compound & space group & method & remark & estimated E$_g$ [eV] \\
\hline
monoclinic Ho$_2$Mn$_2$Fe$_2$Si$_2$PC & C2/m, no. 12 & ML-r2SCAN & 4f levels left out & 0.00 \\